Estimates for ideal, clean interfaces

surrogate r2SCAN+rVV10 predicts that C2/m Ni$_3$Sn$_4$(100) on top of P6$_3$/mmc V$_2$AlC(0001) has a W$_{sep}$ of 3.78 J/m2.

surrogate r2SCAN+rVV10 gives P6$_3$/mmc Ti$_2$GaC(0001) on top of I4/mmm TiGa$_3$(112) a W$_{sep}$ of 3.87 J/m2.

surrogate r2SCAN+rVV10 gives P$\bar{3}$m1 Ag$_2$F(10$\bar{1}$0) on top of P$\bar{3}$m1 MgI$_2$(0001) (remark: this method failed a lab check: work of separation) a W$_{sep}$ of 0.36 J/m2.

surrogate r2SCAN+rVV10 gives I4/mmm Gd$_2$BiO$_2$(001) on top of P$\bar{6}$m2 TaN(10$\bar{1}$1) a W$_{sep}$ of 2.99 J/m2.